# Learned estimates of DFT results for possibly hypothetical materials

With ML-DFT-r2SCAN, we obtain for NaTlTc2O8 (space group I-4) (remark: without LO-TO splitting) an ω_max(Γ) of 945 cm⁻¹.
With ML-DFT-r2SCAN, we obtain for hexagonal Sc10RuZn3 (space group P63/mmc, no. 194) an estimated band gap of 0.00 eV.
Calculations on Se-Sb-Si glass (9 at.% Sb and 6 at.% Si, balance Se) with ML-r²SCAN+D3 (remark: a learned potential made the glass) yield a formation energy per atom (ΔEf) of -0.04 eV per atom.
With ML-DFT-r2SCAN, we obtain for CsNb30C15O6 (space group Cm) a plasma energy of 2.53 eV.
Calculations on orthorhombic Ti8AlGa3GeO23 (space group Imm2, no. 44) (at 300 K) with ML-DFT-r2SCAN yield an isotopically pure lattice thermal conductivity of 4.2 W m-1 K-1.
Calculations on hexagonal Ho2Ac(OH)9 (space group P63/m, no. 176) with ML-r²SCANh yield a static εr of 11.1.
Calculations on the (010) surface of triclinic Ca7GeMo8O32 (space group P1, no. 1) with ML-r²SCAN+U yield a specific surface energy of 0.44 J/m^2.
Calculations on amorphous Hf64B23La13 oxynitride with 41% N with ML-DFT-r2SCAN (remark: a learned potential made the glass) yield a low-frequency dielectric constant of 20.4.
With ML-DFT-r2SCAN, we obtain for orthorhombic CdScAlS4 (space group Imma, no. 74) a B0 of 81 GPa.
Calculations on Ca2N in bilayer form with ML-r²SCAN+rVV10 (remark: this method failed a lab check) yield a W_sep of 0.504 J/m^2.
Calculations on H(i) in tetragonal InAlP2 (space group P-4m2, no. 115) with an ML model of the study of a defect (r²SCAN, against HSE06's band edges) (remark: further charges may be stable) yield a mid-gap defect formation energy in the most favourable chemical-potential limit of 1.95 eV.
With ML-DFT-r2SCAN, we obtain for monoclinic Sc2ZrO5 (space group P21/c, no. 14) a static εr of 25.5.